These calculated values have been blurred a little, so none is exact.

Within approximate HSE06, the binding energy (positive if they attract) (between neutral defects) for the Cl-N pair ($\mathrm{Cl_{C}}$–$\mathrm{N_{i}}$) in 4H-silicon carbide (remark: N_i can rearrange into a lower defect) comes to about 2.80 eV.
Turning to BN/SnSe$_{2}$ bilayer (remark: this method failed a lab check: barrier for holes), the approximate r2SCAN+rVV10 with HSE06 band edges hole barrier from the lower sheet into the upper amounts to about 0.22 eV.
Within the approximate HSE06 approximation, the transition level above valence band (-2/-3) for the Mg-W pair ($\mathrm{Mg_{Hf}}$–$\mathrm{W_{Hf}}$) in monoclinic ordered Hf$_{0.5}$Zr$_{0.5}$O$_{2}$ (Pc, no. 7, an ordered alloy) takes the value about 5.34 eV.
The approximate HSE06 value of the transition level above valence band (0/-1) for the C-C pair ($\mathrm{C_{B}}$–$\mathrm{C_{B}}$) in hexagonal boron nitride is about 4.99 eV.
When the La(111)/CaF$_{2}$(111) interface (remark: this method failed a lab check: a work of adhesion's change between two substrates) is treated with approximate r2SCAN+rVV10, the work of separation is 0.4 J/m².
The short answer is that the approximate HSE06 + SOC shift of the electron barrier for the Sn_Si defect coordinated to 2 Ge and 2 Si at site 1 in plane 4 of Si$_{0.5}$Ge$_{0.5}$/a-Ti$_{0.50}$(Si,Ge)0.50 junction sample 13 is -0.09 eV.
For Sb on Ge's site next to a vacancy of Ge in diamond-cubic Ge (Fd-3m), the transition level above valence band (-2/-3) expected from approximate HSE06 is about 0.9 eV.
For C migration by the interstitial mechanism in Au (Fm-3m, fcc), the migration barrier (in all three dimensions) expected from approximate r²SCAN is 0.57 eV.
Using approximate r²SCAN, we find that the segregation energy (from the interior of Si) for Cu in an interfacial interstitial site of the Si$_{0.5}$Ge$_{0.5}$/Si(001) heterostructure (0.84×10¹⁴ per cm²) (remark: another sort of site lies lower; the alloy is an ordered stand-in) is about 0.0 eV.
The upper bound on the migration barrier (in all three dimensions) obtained with approximate r²SCAN for Na interstitial migration in zircon-type hafnium silicate (1+ charge state) is about 1.7 eV.
The approximate HSE06 + SOC number for the segregation energy from the bulk of the Sn_Si defect coordinated to 2 Ge and 2 Si at site 1 in plane 3 of Si$_{0.5}$Ge$_{0.5}$/a-Ti$_{0.50}$(Si,Ge)0.50 junction sample 15 is 0.26 eV.
At the approximate r2SCAN with HSE06 band edges level, the hole barrier for crystalline NbTa on top of amorphous Al$_{2}$O$_{3}$, interfacial oxygen 2 nm⁻² (remark: a learned potential made the glass; doubtful) is 4.06 eV.
The approximate r2SCAN+rVV10 with HSE06 band edges conduction offset (film less substrate) for the P6$_{3}$/mmc MoS$_{2}$(0001)/R3m Sb$_{2}$TeSe$_{2}$(0001) heterointerface is about 0.18 eV.
The predicted metastable transition level above valence band (+1/0) for the Al-H pair ($\mathrm{Al_{Sc}}$–$\mathrm{H_{i}}$) in C-type scandium oxide, using approximate HSE06, is 5.93 eV.
In this work, the metastable transition level above valence band (+1/0) for Mg on Hf's site next to N on O's site in HfO2 (Pca21) (remark: the host may rearrange around Mg_Hf–N_O(0)) at the approximate r²SCAN level is about 1.64 eV.
